Estimated by a model fitted to DFT

Calculations on the complex formed by Cl on the O site and Nb on the Zr site in monoclinic zirconia with ML-estimated DFT-HSE06 yield an E_b for Fermi level at the host's own trapped hole's level (positive if bound) of -0.42 eV. With estimated DFT-HSE06, we obtain for the complex formed by Mo on the Sc site and interstitial H in cubic scandium oxide (space group Ia-3, no. 206) an E_b for Mo_Sc^3+ + H_i^+ -> (Mo_Sc-H_i)^4+ (positive if bound) of -0.64 eV. Calculations on the complex formed by Cd on the Al site and Ga on the Al site in theta-alumina with ML-estimated DFT-HSE06 yield an E_b for Cd_Al^- + Ga_Al^0 -> (Cd_Al-Ga_Al)^- (positive if bound) of 0 eV. Calculations on Ge on O's site next to Sn on Ge's site in α-quartz GeO2 (space group P3121) with estimated DFT-HSE06 (remark: shallow levels aren't counted) yield a (3+/4+) thermodynamic transition level above the valence band edge of 0.68 eV.